Estimated by a model fitted to DFT

crystal & theory & separation work [J/m^2] \\
\hline
TiAl$_3$(001) covered by MnAs(10$\bar{1}$0) & ML-r2SCAN+rVV10 & 2.3 \\